| formula | space group | functional | cohesive energy [eV/atom] |
|---|---|---|---|
| Na2CaSbH | P4/mmm | ML-r²SCAN | 2.52 |
| Mg2ZnAl3 | P63/mmc | ML-r²SCAN | 2.62 |
| Ta4CB3 | P6_3/mmc | ML-r²SCAN | 7.94 |
| Ag8RhGe2 | C2/m | ML-r2SCAN+rVV10 | 3.43 |
| Y2ScNi9BiPt2 | P1 | ML-r²SCAN | 4.95 |
| CaAg8SnRh2 | P4/nmm | ML-r²SCAN | 3.36 |
| K2AgInBr6 | Fm-3m | ML-r2SCAN+rVV10 | 2.89 |
| Ni5AgSe8 | F-43m | ML-r²SCAN | 3.61 |